These calculated values have been blurred a little, so none is exact

polar orthorhombic HfO2 (space group Pca2_1), fluorine–aluminum complex (F_{O}–Al_{Hf}) by approximate hybrid DFT (HSE06) → binding energy (positive if they attract) (Al_Hf(-1) + F_O(-1) → Al_Hf–F_O(-2)) 0.69 eV
α-Al2O3 (space group R-3c), oxygen–aluminum divacancy (V_{O}–V_{Al}) by approximate hybrid DFT (HSE06) → transition level above valence band (-1/-2) 4.98 eV
Si, gallium–vacancy pair (V_{Si}–Ga_{Si}) by approximate hybrid DFT (HSE06) (remark: at or just beyond a band edge in HSE06) → transition level below conduction band (-1/-2) 0.18 eV